Neural-network predictions for known or invented materials (not simulated directly)

CaNiGe2Si (space group I4mm, no. 107); ML-DFT-r2SCAN; elastic stiffness constant C33 165 GPa
Co4In3B2 (space group P4/mmm); ML-DFT-r2SCAN; elastic stiffness constant C33 255 GPa